Q: What does ML-r2SCAN+rVV10 with HSE06 band edges give for Pm-3m ScPd3(100) on P63mc InN(10-10) (remark: this method failed a lab check)?
A: The Schottky barrier to the conduction band is -0.7 eV.

Q: What does ML-r2SCAN+rVV10 with HSE06 band edges give for the Fm-3m ScS(100)/Pmna PdP2O6(210) interface (remark: this method failed a lab check)?
A: The Schottky barrier to the conduction band is 2.3 eV.

Task: estimate the ML-r2SCAN+rVV10 with HSE06 band edges result for Pm-3m ThTe(110) on P-4m2 Ga2AsP(100) [zincblende (110)] (remark: this method failed a lab check).
Answer: Schottky barrier to the conduction band 1.0 eV

Task: estimate the ML-r2SCAN+rVV10 with HSE06 band edges result for P42/mnm RuO2(101) on P63/mmc BN(0001) (remark: this method failed a lab check).
Answer: Schottky barrier to the conduction band 4.0 eV

Task: estimate the ML-r2SCAN+rVV10 with HSE06 band edges result for the Pm-3m NdZn(111)/P-3m1 MgI2(0001) interface (remark: this method failed a lab check; 4f levels left out).
Answer: Schottky barrier to the conduction band 0.2 eV

Task: estimate the ML-r2SCAN+rVV10 with HSE06 band edges result for the Fm-3m ZrC(100)/I4/mmm K2MgH4(001) interface (remark: this method failed a lab check).
Answer: Schottky barrier to the conduction band 2.2 eV

Q: What does ML-r2SCAN+rVV10 with HSE06 band edges give for the Im-3m Ta(110)/P-3m1 PtS2(0001) interface (remark: this method failed a lab check)?
A: The Schottky barrier to the conduction band is 0.8 eV.

Task: estimate the ML-r2SCAN+rVV10 with HSE06 band edges result for the Cmcm Hf3AlN(010)/P-4m2 InGaP2(112) [zincblende (110)] interface, coincidence cell 4 (remark: this method failed a lab check).
Answer: Schottky barrier to the conduction band 0.9 eV